# Estimates from a network trained on simulations for possibly hypothetical materials

an ML model of a dielectric-dependent hybrid + SOC run on PbSn0.75Hf0.25O3/LaScO3 heterojunction (substrate: NdGaO3(001)) (remark: this method failed a lab check) finished: conduction band offset of the second layer with respect to the first layer = 2.30 eV
an ML model of a dielectric-dependent hybrid + SOC run on β-AlGaO3/β-AlGa0.5In0.5O3 heterojunction (substrate: β-In0.5Ga1.5O3(010)) (remark: this method failed a lab check) finished: conduction band offset of the second layer with respect to the first layer = -0.79 eV
an ML model of a dielectric-dependent hybrid + SOC run on LaSc0.75Al0.25O3/BaSn0.5Hf0.5O3 heterojunction (substrate: KTa0.5Nb0.5O3(001)) (remark: this method failed a lab check) finished: conduction band offset of the second layer with respect to the first layer = 0.10 eV
an ML model of a dielectric-dependent hybrid + SOC run on β-Ga0.75Al1.25O3/β-Al0.25In0.25Ga1.5O3 heterojunction (substrate: β-In0.25Ga1.75O3(010)) (remark: this method failed a lab check) finished: conduction band offset of the second layer with respect to the first layer = -1.20 eV
an ML model of a dielectric-dependent hybrid + SOC run on β-Ga2O3/β-Al1.25In0.5Ga0.25O3 heterojunction (substrate: β-Al0.75Ga1.25O3(−201)) (remark: this method failed a lab check) finished: conduction band offset of the second layer with respect to the first layer = 0.56 eV
an ML model of a dielectric-dependent hybrid + SOC run on SrSn0.75Zr0.25O3/LaY0.5Al0.5O3 heterojunction (substrate: NdGaO3(001)) (remark: this method failed a lab check) finished: conduction band offset of the second layer with respect to the first layer = 1.62 eV
an ML model of a dielectric-dependent hybrid + SOC run on PbHfO3/SrTi0.75Sn0.25O3 heterojunction (substrate: LaScO3(001)) (remark: this method failed a lab check) finished: conduction band offset of the second layer with respect to the first layer = -0.52 eV
an ML model of a dielectric-dependent hybrid + SOC run on CaGeO3/KTaO3 heterojunction (substrate: KNb0.75Sb0.25O3(001)) (remark: this method failed a lab check) finished: conduction band offset of the second layer with respect to the first layer = 0.27 eV
an ML model of a dielectric-dependent hybrid + SOC run on Na0.5K0.5SbO3/BaGe0.5Sn0.5O3 heterojunction (substrate: SrTiO3(001)) (remark: this method failed a lab check) finished: conduction band offset of the second layer with respect to the first layer = 0.11 eV
an ML model of a dielectric-dependent hybrid + SOC run on β-Al0.5Ga1.5O3/β-Al1.25Ga0.75O3 on β-Ga2O3(001) (remark: this method failed a lab check) finished: conduction band offset of the second layer with respect to the first layer = 0.72 eV
an ML model of a dielectric-dependent hybrid + SOC run on La0.5Bi0.5ScO3/NaSbO3 on K0.5Ag0.5TaO3(001) (remark: this method failed a lab check) finished: conduction band offset of the second layer with respect to the first layer = -2.34 eV
an ML model of a dielectric-dependent hybrid + SOC run on BaSnO3/SrHf0.25Zr0.75O3 heterojunction (substrate: LaScO3(001)) (remark: this method failed a lab check) finished: conduction band offset of the second layer with respect to the first layer = 2.74 eV